Surrogate-model predictions

At the surrogate r²SCAN+rVV10 level, Pt$_2$Si$_3$(0001) (P6$_3$/mmc) covered by K(111) (Im$\bar{3}$m) shows a work of separation of 1.14 J/m². According to surrogate r²SCAN+rVV10, La$_2$SiO$_5$(010) (P2$_1$/c) covered by ZrRu(100) (Pm$\bar{3}$m) (remark: this method failed a lab check: work of separation) has a work of separation of 1.41 J/m².